ML-HSE06 gives Cs$_2$NbOF$_5$ in I4mm, no. 107 an estimated band-gap energy of 6.4 eV.

ML-r2SCAN predicts that a SrTe$_3$O$_8$(100) slab in C2/c, no. 15 has an ionization potential (IP) of 6.0 eV.

an ML model of a dielectric-dependent hybrid + SOC gives KTa0.75Nb0.25O3/SrZrO3 on Ba0.5Pb0.5TiO3(001) (remark: this method failed a lab check) a conduction band discontinuity ΔE$_c$ (positive if higher in SrZrO$_3$) of 2.2 eV.

ML-r²SCAN+rVV10 gives PtIn$_2$GeS$_5$ in P312, no. 149 (T = 300 K) a monoisotopic lattice thermal conductivity of 3 W/(m K).

ML-r²SCAN with HSE06 band edges gives LaZn on β-Ga2O3(010) (remark: this method failed a lab check) an electron Schottky barrier of 0.1 eV.

ML-r²SCAN+rVV10 gives 74Ga$_2$O$_3$-26Ta$_2$O$_5$ glass (mol%) (remark: a learned potential made the glass) a formation energy of -2.3 eV atom⁻¹.

ML-r²SCAN+rVV10 with HSE06 band edges gives tetragonal BaSe$_3$(100) on top of cubic BaO(100) a valence band discontinuity ΔE$_v$ (positive if higher in BaSe$_3$) of -0.6 eV.

ML-r²SCAN+rVV10 with HSE06 band edges gives Fd-3m YPt2(111) on Fm-3m BaO(100) (remark: this method failed a lab check) an electron Schottky barrier of 0.1 eV.